Predictions of a model fitted to DFT for real and hypothetical materials (not first-principles results)

We ran ML-r2SCAN+rVV10 on P63/mmc PtSn(10-10) on P63/mmc La(0001) (remark: this method failed a lab check) and found that its separation work is 2.62 J/m².

We ran ML-r2SCAN+rVV10 on Rb₂HgO₂ (110) (I4/mmm) on a BaAl₂O₄ (0001) (P6₃22) substrate (remark: this method failed a lab check) and found that its separation work is 1.26 J/m².